# Approximate values from a learned model (not first-principles results)

Compound & Method & Remark & Result \\
\hline
MgxZn1−xO (x = 0.125)/InxAl1−xN (x = 0.3125) heterojunction on In0.375Al0.625N(10−10) & ML-HSE06 + SOC & this method failed a lab check & valence band offset ΔE_v (positive if lower in In0.3125Al0.6875N) 0.1 eV \\
GaAs/Al0.75Ga0.25As0.6875Sb0.3125 heterojunction on InP(001) & ML-HSE06 + SOC & this method failed a lab check & valence band offset ΔE_v (positive if lower in Al0.75Ga0.25As0.6875Sb0.3125) 0.2 eV \\
InSb/Ge1−xSnx (x = 0.03125) heterojunction on GaAs(110) & ML-HSE06 + SOC & this method failed a lab check & valence band offset ΔE_v (positive if lower in Ge0.96875Sn0.03125) 0.8 eV \\
GaSb/ZnSe on InAs(001) & ML-HSE06 + SOC & this method failed a lab check & valence band offset ΔE_v (positive if lower in ZnSe) 1.2 eV \\
InxGa1−xAs (x = 0.6875)/In0.875Ga0.125As0.8125Sb0.1875 heterojunction on InAs(001) & ML-HSE06 + SOC & this method failed a lab check & valence band offset ΔE_v (positive if lower in In0.875Ga0.125As0.8125Sb0.1875) -0.1 eV \\
Zn0.1875Cd0.8125Se0.5625Te0.4375/GaSb on In0.5625Al0.4375As0.3125P0.6875(001) & ML-HSE06 + SOC & this method failed a lab check & valence band offset ΔE_v (positive if lower in GaSb) -1.1 eV \\
In0.125Ga0.875As0.125Sb0.875/InxAl1−xSb (x = 0.125) heterojunction on GaSb(001) & ML-HSE06 + SOC & this method failed a lab check & valence band offset ΔE_v (positive if lower in In0.125Al0.875Sb) 0.3 eV \\
GaSb/Cd0.4375Mg0.5625Se on GaSb(001) & ML-HSE06 + SOC & this method failed a lab check & valence band offset ΔE_v (positive if lower in Cd0.4375Mg0.5625Se) 1.9 eV \\
InxGa1−xAs (x = 0.8125)/In0.625Ga0.375As0.75Sb0.25 heterojunction on InAs(001) & ML-HSE06 + SOC & this method failed a lab check & valence band offset ΔE_v (positive if lower in In0.625Ga0.375As0.75Sb0.25) -0.2 eV \\
Hg0.0625Mg0.9375Se/Al0.6875Ga0.3125As0.5Sb0.5 on CdTe(001) & ML-HSE06 + SOC & this method failed a lab check & valence band offset ΔE_v (positive if lower in Al0.6875Ga0.3125As0.5Sb0.5) -1.6 eV \\
InxGa1−xP (x = 0.1875)/AlP1−xSbx (x = 0.1875) heterojunction on AlAs0.5P0.5(110) & ML-HSE06 + SOC & this method failed a lab check & valence band offset ΔE_v (positive if lower in AlP0.8125Sb0.1875) 0.0 eV \\
AlAs1−xPx (x = 0.4375)/Al0.25Ga0.75As0.5625Sb0.4375 heterojunction on GaAs(001) & ML-HSE06 + SOC & this method failed a lab check & valence band offset ΔE_v (positive if lower in Al0.25Ga0.75As0.5625Sb0.4375) -1.2 eV \\